Estimates, from a fitted model

Columns: ML-estimated α_L [10⁻⁶ K⁻¹]; ML-estimated bulk modulus [GPa]
Cd1.45In1.1Sn0.36Pb0.09O4 = 10, 160
Zr3Ge (zirconium germanide) = 9, 110
Rb2MgAlF7 (rubidium magnesium aluminum fluoride) = 20, 57
Fe1.5Cr0.5O3 (iron chromium oxide) = 10, 200
Li2GeSe0.06Te0.94O6 = 15, 90
intermetallic V0.88Mo0.12 = 9, 170
Cd0.3Cu0.7O = 11, 80
K3Tb3Ge4O14 = 10, 78
PrSi3 (praseodymium silicide) (I4/mmm) = 14, 80
SmTi2In = 12, 75
NaFeAs2S7 = 19, 23
Ti0.2Nb0.8N (titanium niobium nitride) = 7.4, 300
Cs3Ag(MoO4)2 = 26, 29
TaI5 (tantalum pentaiodide) = 31, 11
KZnI3 = 32, 12
Be2Ga2S5 (beryllium gallium sulfide) = 10, 64